Cr4C5 in I4/m, tetragonal
functional: ML-r²SCAN
ΔHf: 0.17 eV per atom

Cu2PaCaS4 in Pmn2_1, orthorhombic, vacancy on the Cu sublattice, in the growth that favours it most
functional: ML-r2SCAN with HSE06 band edges
remark: further charges may be stable
defect formation enthalpy with the Fermi energy at midgap: -0.02 eV

P63mc GaN(10-10) on I-42m Zr3GeO8(101)
functional: ML-r2SCAN+rVV10 with HSE06 band edges
valence-band offset (GaN minus Zr3GeO8): 1.68 eV

K2Cu3Si4O8Te2 in P-3m1
functional: ML-r²SCAN
bulk modulus B0: 40.7 GPa

NiAl(110)/PtTe2 monolayer
functional: ML-r2SCAN+rVV10
unrelaxed separation energy per unit area: 1.08 J/m²

interface of Ba0.5Pb0.5Hf0.75Sn0.25O3 with Ca0.5Sr0.5ZrO3, pseudomorphic on CaSnO3(001)
functional: an ML model of a dielectric-dependent hybrid + SOC
remark: this method failed a lab check
conduction-band offset (Sr0.5Ca0.5ZrO3 minus Ba0.5Pb0.5Hf0.75Sn0.25O3): 1.11 eV

WC contact on InGaP2(001)
functional: ML-r²SCAN
interfacial energy σ: 2.15 J/m²

(011)-oriented K4HfSe4 surface in Pnma, orthorhombic
functional: ML-r2SCAN+rVV10
E_vac − E_VBM: 4.16 eV